However they are worded, all statements below give machine-learned estimates of the named method's results, not calculations or measurements. Some random noise has been added.

This section concerns interstitial O next to interstitial Zn in CaF2 (Fm-3m), whose pair binding energy for neutral defects (positive if bound) in ML-estimated DFT-HSE06 is about 6.1 eV.
For reference, the ML-estimated DFT-HSE06 E_bind (neutral pair from neutral constituents, energy cost of separating the pair) for the molybdenum–sodium complex (Mo_Si–Na_Si) in Si-I is 1.7 eV.
ML-estimated DFT-HSE06 interstitial detachment energy (cost of moving the added interstitial far from the cluster, all species neutral) for the complex formed when a single Al interstitial joins a monovacancy with one C substituted in its first shell in α-germanium: 6.5 eV.
Method: ML-estimated r2SCAN+rVV10; property: interfacial work of separation (both surfaces relaxed, impurity retained by the one that binds it more strongly); structure: the Sb(0001)/C54-type TiSi₂(111) boundary decorated with Al at an areal density of 11.6 nm^-2 (remark: this method has passed no lab check, and failed one on pairs that react); value: about 0.9 J/m².
Note that the ML-estimated DFT-HSE06 cumulative binding energy for a single Zn2AlV defect in α-Ge (remark: all defects neutral) is about 2.23 eV.
ML-estimated DFT-HSE06 association energy (positive if bound) for neutral pair from neutral constituents for the (Co$_\text{i}$–Ge$_\text{Si}$) defect complex in silicon-I: -0.11 eV.
Question: For an adsorbed Ni atom paired with Sc occupying one Mo site at nearest-neighbour distance in ML MoS₂, what is the association energy (energy released on pairing, with all species neutral) in ML-estimated DFT-HSE06? Answer: about 2.2 eV.
ML-estimated DFT-HSE06 binding energy (positive if they attract) (between neutral defects) for a pair made of Sb replacing Si and a Hf vacancy in hafnon (hafnium orthosilicate): 6.2 eV.
Next is Ti-site Cd paired with F in an interstitial position in tetragonal SrTiO₃ (I4/mcm), where ML-estimated DFT-HSE06 puts the association energy (neutral pair from neutral constituents, positive means attraction) at 1.1 eV.
At the ML-estimated DFT-HSE06 level, the overall cluster binding energy (all species neutral, positive when more stable than the fully separated parts) for the vacancy-centred SnGe2V cluster in diamond cubic elemental silicon is 2.4 eV.
For the relaxed work of adhesion for the In(101)/Mo-terminated Mo₂B(001) junction incorporating an amount of B equivalent to 0.70 ML (remark: this method has passed no lab check, and failed one on pairs that react), the ML-estimated r2SCAN+rVV10 value is 1.9 J/m².
Method: ML-estimated DFT-HSE06; property: complex binding energy (positive means attraction) for neutral defects; structure: a defect pair of a Ru interstitial and a Zr interstitial ($\mathrm{Ru_{i}}$–$\mathrm{Zr_{i}}$) in rutile germanium oxide (P4$_2$/mnm); value: about -0.65 eV.
Q: What is the ML-estimated DFT-HSE06 binding energy (positive if they attract) (between neutral defects) for the Mn-Ga pair (Mn_i–Ga_Ge) in zincblende SiGe (F-43m, ordered alloy phase)? A: about 1.2 eV.
Applied to a complex of H at an interstitial site and Sr replacing Ge in zinc-blende SiGe (an ordered alloy), ML-estimated DFT-HSE06 gives the complex binding energy for neutral defects (energy released on pairing) as 2.6 eV.
If ML-estimated DFT-r2SCAN is used for interstitial W at the buried interface of Pd₅B₂ (relaxed from COD 1525620)-covered Si(111) (remark: an idealized interface), the resulting interfacial segregation energy is -1.6 eV.
